Estimates for ideal, clean interfaces

Within surrogate r²SCAN+rVV10, Fe3O4(111) on a MgB2(0001) substrate is found to have an ideal work of separation (W_sep) of 3.63 J/m2.

Mo(110) on a Ga2Te5(100) substrate was studied in surrogate r²SCAN+rVV10 (remark: this method failed a lab check: work of separation), where its ideal work of separation (W_sep) equals 2.47 J/m2.

Within surrogate r²SCAN+rVV10, TaP(103) on a RuAl2(001) substrate (remark: this method failed a lab check: work of separation) is found to have an ideal work of separation (W_sep) of 2.8 J/m2.

Within surrogate r²SCAN+rVV10, Mg3NF3(100) on a cubic CuI(100) substrate is found to have an ideal work of separation (W_sep) of 0.78 J/m2.

Within surrogate r²SCAN+rVV10, Cr3C(001) on a BaBr2(101) substrate (remark: this method failed a lab check: work of separation) is found to have an ideal work of separation (W_sep) of 0.91 J/m2.

CaO(100) on an InTaO4(010) substrate was studied in surrogate r²SCAN+rVV10, where its ideal work of separation (W_sep) equals 0.92 J/m2.

Within surrogate r²SCAN+rVV10, TiC(100) on a Mg3NF3(100) substrate (remark: this method failed a lab check: work of separation) is found to have an ideal work of separation (W_sep) of 2.22 J/m2.

ZrIr3(111) on a hexagonal NbN(10-10) substrate was studied in surrogate r²SCAN+rVV10, where its ideal work of separation (W_sep) equals 3.06 J/m2.